Estimates, from a fitted model

Columns: ML-estimated low-frequency dielectric constant; ML-estimated volume per atom [Å³/atom]; ML-estimated energy gap [electron volts]; ML-estimated total thermal conductivity [W m⁻¹ K⁻¹]
CuK6O6Sn is 8.4 18.43 1.95 1.48
Ba1.4Mg0.6LaSbO6 is 19.4 14.08 4.26 2.39
Cs2MgTiO4 is 9.4 18.90 5.15 1.50
BaZrTe3 is 32.4 33.3 0.35 0.53
Ba2Dy0.02Ho0.98NbCe0.018O6.036 is 39.8 15.03 3.79 2.86
Ge2NiO7Sr2 is 9.1 14.71 4.02 2.51
K2Zn2(TeO4)3 is 10.1 13.99 3.11 2.48
La2Al2MoO8 is 17.0 12.48 1.90 2.56
Sr2KNb3Se10 is 25.0 26.5 1.14 0.65
cubic CuNiO2 (space group Fm-3m) is 10.9 9.72 1.84 11.9
Sr0.68Ba0.32TiO3 is 604 12.21 3.35 4.34
S4TiZr is 85 20.8 1.01 4.21
K6Ni(TeO5)2 is 8.1 15.64 2.97 1.71
Ca3DyRhO6 is 13.3 12.80 2.53 1.99
Sr4NdB3O10 is 11.0 13.95 5.77 1.42
LuBiO3 is 34.0 14.73 2.94 1.67